1. PtSeCl (P4₂/mmc): ML-r2SCAN+rVV10 imaginary part of the interband dielectric function at 3 eV 4.38
2. In5Cu (P4/mmm): ML-r²SCAN imaginary part of the interband dielectric function at 3 eV 4.34
3. MgAgTi2 (Cmcm): ML-r²SCAN imaginary part of the interband dielectric function at 3 eV 11.7
4. VMoAs6 (P-6m2): ML-r²SCAN imaginary part of the interband dielectric function at 3 eV 23.5
5. La₁₀Hf₃CuSi₃Sn₄Ir₄ (P1): ML-r²SCAN imaginary part of the interband dielectric function at 3 eV 14.1
6. ScTaCu₄B₈Mo₂ (P4₂/n): ML-r²SCAN imaginary part of the interband dielectric function at 3 eV 16.2
7. SrScNi4 (F-43m): ML-r²SCAN imaginary part of the interband dielectric function at 3 eV 12.7
8. Sc₄PtGaAl₂ (R3̄m): ML-r²SCAN imaginary part of the interband dielectric function at 3 eV 13.2